Values estimated by a neural network (not first-principles results).

A F dopant on a Te site in Bi3SbTe6 [No. 11] (defect formation energy minimized over growth conditions) was studied in ML-r2SCAN+rVV10 with HSE06 band edges (remark: further charges may be stable), where its energy of defect formation with the Fermi level at the gap centre equals 0.85 eV.

Within ML-DFT (r2SCAN), calcium heptafluorotantalate (CaTaF7) [No. 11] is found to have an electron effective mass of 13.6 m_0.

Within ML-DFT (r2SCAN), MgHf on amorphous HfO2 (remark: a learned potential made the glass) is found to have an unrelaxed work of separation of 2.29 J m-2.

Within ML-DFT (r2SCAN), HoB3O6 [No. 148] is found to have a K0 of 61 GPa.

Ca0.5Sr0.5TiO3/LaIn0.75Al0.25O3, strained to LaScO3 (001) was studied in an ML model of a dielectric-dependent hybrid with spin–orbit coupling (remark: this method failed a lab check), where its valence band discontinuity ΔEv (positive if higher in Sr0.5Ca0.5TiO3) equals 0.17 eV.

Within ML-r2SCAN+rVV10 with HSE06 band edges, P6/mmm YCo5(11-21) on R-3 MnTiO3(01-12) (remark: this method failed a lab check) is found to have an electron Schottky barrier of 1.14 eV.

An Al dopant on a Si site in CaCdSi2O6 [No. 15] (defect formation energy minimized over growth conditions) was studied in ML-r2SCAN with HSE06 band edges (remark: further charges may be stable), where its energy of defect formation with the Fermi level at the gap centre equals 0.63 eV.

Ca8SrSb6 [No. 148] was studied in ML-r2SCAN+rVV10, where its K0 equals 33.7 GPa.

SrZrO3/Ba0.5Pb0.5HfO3 on BaHf0.25Ti0.75O3(001) was studied in an ML model of a dielectric-dependent hybrid with spin–orbit coupling (remark: this method failed a lab check), where its valence band discontinuity ΔEv (positive if higher in SrZrO3) equals -0.95 eV.

K2BaBe2H8 [No. 166] was studied in ML-DFT (r2SCAN), where its mh equals 2.16 m_0.

Within ML-DFT (r2SCAN), Ba2SnNC [No. 123] is found to have an intraband plasma frequency of 3.43 eV.

Within ML-DFT (r2SCAN), ordered EuSn0.5Si1.5 [No. 70] is found to have an E_form of -0.53 eV/atom.

Within ML-r2SCAN+rVV10, the trigonal Cs2PtC2(10-10)/cubic SrTiO3(100) interface (remark: this method failed a lab check) is found to have a work of separation of 0.53 J m-2.

rhombohedral Th3N4(0001) on ε-GaSe(0001) was studied in ML-r2SCAN+rVV10 with HSE06 band edges, where its valence band discontinuity ΔEv (positive if higher in Th3N4) equals 0.85 eV.

Within ML-r2SCAN and r2SCAN+rVV10, NaI [P63mc] is found to have an ε(0) of 4.42.

Within ML-DFT (r2SCAN), a dilute solid solution of aluminum in palladium (Pd) [No. 225] is found to have an enthalpy of solution from the pure element of -2.68 eV.

Within ML-DFT (r2SCAN), La4Bi8Sb9S3 [Fmm2] is found to have a K0 of 50.6 GPa.

Within an ML model of the study of adsorption in HSE06+D4 (starting from r2SCAN's structures), the (001) surface of Lu3Pt3In8 [Immm] is found to have an adsorption energy ΔE_S calculated with HSE06+D4 of -2.44 eV.

BaV12Ag5BiS20 [No. 14] was studied in ML-r2SCAN+rVV10, where its ε(0) equals 21.0.

Within ML-r2SCAN+rVV10, the pyrite CoS2(100)/tetragonal HfH2(101) interface (remark: this method failed a lab check) is found to have a work of separation of 1.98 J m-2.

amorphous Hf–Ta–Zr–Al–O (12.6 at.% Hf, 9.7 at.% Ta, 6.8 at.% Zr, 3.2 at.% Al and 67.7 at.% O) was studied in ML-r2SCAN with HSE06's shift (remark: a learned potential made the glass; this method failed a lab check), where its estimated Eg (Tauc) equals 4.92 eV.

A (010)-oriented surface of LaAgAu [No. 51] was studied in ML-DFT (r2SCAN), where its γ_surf equals 0.98 J m-2.

Within ML-r2SCAN+rVV10, amorphous AlB (atomic ratio Al:B = 45:55, mass density 2.911 g cm⁻³) (remark: a learned potential made the glass) is found to have a per-atom formation energy of 0.20 eV/atom.

La3BeCrS7 [No. 173] was studied in ML-hybrid DFT (HSE06), where its high-frequency dielectric constant ε∞ equals 6.46.

a film of YIr on 3C-SiC(001) was studied in ML-r2SCAN with HSE06 band edges (remark: this method failed a lab check), where its electron Schottky barrier equals 0.48 eV.

Within ML-DFT (r2SCAN), V3Zr on amorphous ZrO2 (remark: a learned potential made the glass) is found to have an unrelaxed work of separation of 4.11 J m-2.

Nd6In4Ge5O19 [No. 5] was studied in ML-DFT (r2SCAN) (remark: 4f levels left out), where its estimated band gap equals 1.36 eV.

A N dopant on an O site in Na2HgO2 [No. 139] was studied in ML-r2SCAN with HSE06 band edges (remark: further charges may be stable), where its donor level (1+/0) above Ev equals 0.87 eV.

hexagonal NbAu2(11-20) on top of tetragonal ZnGeP2(101) was studied in ML-r2SCAN+rVV10 with HSE06 band edges (remark: this method failed a lab check), where its electron Schottky barrier equals 1.21 eV.

Within ML-DFT (r2SCAN), the Th–C antisite pair in thorium oxycarbonate (ThO(CO3)) [No. 51] (charge: 0) is found to have a total energy change on exchanging the positions of two nearby atoms of 5.75 eV.

Within ML-DFT (r2SCAN), Si3Ir2O3 [No. 148] is found to have an ε∞ (r2SCAN) of 7.10.

the cubic Ir(100)/tetragonal Cu2ZnSnSe4(100) interface was studied in ML-r2SCAN+rVV10 (remark: this method failed a lab check), where its work of separation equals 2.93 J m-2.